These calculated values have been blurred a little, so none is exact

wurtzite AlN (P63mc), O on N's site next to a vacancy of Al
functional: approximate HSE
remark: v_Al can rearrange into a lower defect
E$_{bind}$ ((O$_{N}$-V$_{Al}$) (q = -1) from O$_{N}$ (q = +1) + V$_{Al}$ (q = -2), energy cost of separating the pair): 2.62 eV

WC-type TaN, diffusion of the Ag$_{Ta}$-V$_{Ta}$ complex
functional: approximate r²SCAN
barrier to migration along the (0 0 1) plane: 2.8 eV

HfO2 (Pca21), C on O's site next to La on Hf's site
functional: approximate HSE
remark: the host may rearrange around C_O–La_Hf(+5); C_O–La_Hf(+5) may not be converged; the host may rearrange around C_O(+6); C_O(+6) may not be converged
E$_{bind}$ ((C$_{O}$-La$_{Hf}$) (q = +5) from C$_{O}$ (q = +6) + La$_{Hf}$ (q = -1), energy cost of separating the pair): 1.76 eV

4H-SiC, nearest-neighbor Sc$_{Si}$–P$_{C}$ pair
functional: approximate HSE
E$_{bind}$ (neutral pair from neutral constituents, energy cost of separating the pair): 3.45 eV

cubic Y$_2$O$_3$ (Ia-3, #206), nearest-neighbor V$_{Y}$–Al$_{Y}$ pair
functional: approximate HSE
E$_{bind}$ ((Al$_{Y}$-V$_{Y}$) (q = -3) from Al$_{Y}$ (q = 0) + V$_{Y}$ (q = -3), energy cost of separating the pair): 0.8 eV

antiferrodistortive TiSrO$_3$, nearest-neighbor Mg$_{Ti}$–F$_{O}$ pair
functional: approximate HSE
remark: sensitive to the host's soft mode; the perfect host can distort, which the reference lacks; the host may rearrange around Mg_Ti(0)
E$_{bind}$ (neutral pair from neutral constituents, energy cost of separating the pair): 2.36 eV

alpha-quartz SiO$_2$ (P3$_2$21, #154), nearest-neighbor Ge$_{Si}$–F$_{O}$ pair
functional: approximate HSE
charge-state transition level (-1/0) referenced to the VBM: 4.74 eV

monoclinic ZrHfO$_4$ (Pc, #7), nearest-neighbor W$_{Hf}$–Al$_{Hf}$ pair, ordered mixed crystal
functional: approximate HSE
charge-state transition level (+1/+2) referenced to the VBM: 0.89 eV